Estimated by a model fitted to DFT

Crystal	Space group	System	Functional	Result
ZnO	P63mc	diffusing Cr interstitials carrying total charge +2, wurtzite	estimated r2SCAN	migration barrier 0.96 eV
ZnSe	F-43m	arsenic migration by the vacancy mechanism, zinc-blende, on Zn's site, paired with a vacancy of Zn, charge +1	surrogate r2SCAN	migration energy 2.02 eV
MoS2	P63/mmc	interstitial chlorine diffusion, bulk 2H, charge +1	ML-predicted r2SCAN	hopping barrier for long-range diffusion 0.71 eV
garnet Y3Al5O12	-	Ta interstitial with charge +5	ML-HSE06	diffusion barrier 1.72 eV
SiC	P63mc	ruthenium migration by the vacancy mechanism, 4H, on Si's site, paired with a vacancy of Si, charge -2	ML-estimated r2SCAN	migration enthalpy 3.79 eV
silicon	-	Sn_Si–V_Si complex carrying total charge +1	ML-r2SCAN	migration enthalpy 1.67 eV
rhombohedral YOF	-	Mn on the Y site paired with a Y vacancy with charge -2	ML-HSE06	long-range migration barrier 2.95 eV
AlN	-	interstitial Ta [+1], wurtzite	surrogate r2SCAN	long-range migration barrier 1.83 eV
Cu2O	Pn-3m	Co migration by the interstitial mechanism, cuprite, charge +3	estimated HSE06	kinetic barrier to long-range diffusion 0.88 eV
Si2N2O	Cmc21	interstitial Sn atoms, q = 0, orthorhombic	surrogate r2SCAN	rate-limiting migration barrier 0.88 eV
GaSb	F-43m	substitutional Hf on the Ga sublattice diffusing with a Ga vacancy in the +1 charge state, zinc-blende	ML-HSE06	migration barrier 2.04 eV
Al	Fm-3m	S migration by the vacancy mechanism, fcc, on Al's site, paired with a vacancy of Al	surrogate r2SCAN	migration barrier 0.98 eV
HfO2	P21/c	interstitial Pd in charge state +2, monoclinic	estimated HSE06	rate-limiting migration barrier 3.74 eV
GaAs	-	0 state of interstitial Co atoms, zinc-blende	ML-predicted r2SCAN	activation energy for migration 0.29 eV
Cu	Fm-3m	substitutional Bi on the Cu sublattice diffusing with a Cu vacancy, fcc	ML-r2SCAN	migration barrier 0.94 eV
WSe2	-	As(i) in charge state -1, bulk 2H	estimated HSE06	diffusion barrier 1.1 eV
zinc blende InP	-	vanadium hopping between interstitial positions, +3 charge state	ML-predicted r²SCAN	migration barrier 1.42 eV
AlAs	-	+3 state of the N_As–V_As complex, zinc-blende	estimated r2SCAN	migration barrier 2.26 eV
BN	P63/mmc	Cd on interstitial sites in charge state +2, hexagonal	surrogate r2SCAN	rate-limiting migration barrier 0.26 eV
Al2O3	-	Bi_int in charge state +1, corundum	ML-HSE06	migration barrier 1.96 eV
zinc-blende ZnTe	-	-1 state of substitutional Ti on the Zn sublattice diffusing with a Zn vacancy	ML-predicted r2SCAN	migration energy 1.55 eV
BAs	F-43m	Mn_B + V_B complex with charge +2, zinc-blende	surrogate HSE06	hopping barrier for long-range diffusion 3.83 eV
rhombohedral LiTaO3	-	-1 state of the interstitial B atom	estimated HSE06	rate-limiting migration barrier 1.36 eV
ZnS	F-43m	Be migration by the interstitial mechanism, zinc-blende, charge 0	ML-estimated HSE06	migration energy 0.96 eV